Machine-learning estimates, not calculations

P63/mmc Cr2AlC(0001) on Fm-3m Ca(100) was studied in ML-r2SCAN+rVV10, where its work of separation equals 2.26 J/m².
Within ML-r2SCAN+rVV10, Pm-3m Sr3BiN(110) on F-43m CuI(110) is found to have a work of separation of 0.56 J/m².
Within ML-r2SCAN+rVV10, rhombohedral RbHoO2(0001) on top of cubic Ge(111) is found to have a work of separation of 0.43 J/m².
Within ML-r2SCAN+rVV10, tetragonal NbP(103) on top of monoclinic As2Te3(001) (remark: this method failed a lab check: work of separation) is found to have a work of separation of 0.81 J/m².